Neural-network predictions for real and hypothetical materials:

[ML-r²SCAN] cubic Rb₂ThF₆ [P2₁3]: electronic contribution to the dielectric constant = 2.21
[ML-HSE] monoclinic TiGeO₄ [Pc]: electronic contribution to the dielectric constant = 4.52
[ML-r²SCAN] Cs2MgAl3Sb12 [Pnma]: optical dielectric constant calculated with r2SCAN = 11.7
[ML-r²SCAN and r²SCAN+rVV10] monoclinic Ca₃CrInTe₂Se₄ [P2₁]: electronic contribution to the dielectric constant = 7.94
[ML-r²SCAN+rVV10 and HSE06] triclinic MnSi₁₀O₂Br₈H₈ [P1̄]: electronic contribution to the dielectric constant = 3.73
[ML-HSE] orthorhombic Ag₂LaCl₅ [Pnma]: electronic contribution to the dielectric constant = 3.73
[ML-r²SCAN] rhombohedral RbAg₂SbS₄ [R3m]: optical dielectric constant calculated with r2SCAN = 5.70
[ML-r²SCAN] monoclinic C₄H₄Li₂O₆ [Cc]: electronic contribution to the dielectric constant = 2.38
[ML-r²SCAN] tetragonal Mg₂IClF₂ [P4mm]: optical dielectric constant calculated with r2SCAN = 3.00
[ML-r²SCAN] hexagonal ordered Rb₀.₄Na₀.₆H [P6₃/mmc]: optical dielectric constant calculated with r2SCAN = 2.66
[ML-r²SCANh] tetragonal Ca₃Ti₂O₇ [I4/mmm]: electronic contribution to the dielectric constant = 4.67
[ML-r²SCAN] tetragonal Na₂MgH₄ [I4/mmm]: electronic contribution to the dielectric constant = 3.03